Estimates, from a fitted model

For each compound: ML-estimated band-gap energy [eV]; ML-estimated Young modulus [GPa]; ML-estimated total thermal conductivity [W/(m K)]
Ag$_2$S$_4$SnHg = 1.38 39.6 0.72
CsGa$_3$O$_5$ = 4.62 100 3.8
La₄Mg(ErSe₅)₂ = 1.78 78 0.80
Rb$_2$ZrBr$_6$ = 3.41 18.1 0.58
Al$_{0.03}$Ga$_{0.97}$P = 2.27 135 42
Mg$_{0.6}$Sr$_{0.4}$S = 4.34 99 3.6
BaTe$_{0.45}$Se$_{0.35}$S$_{0.19}$O$_{0.01}$ = 2.98 52 2.0
MnSbSe$_3$ = 0.93 41.6 1.5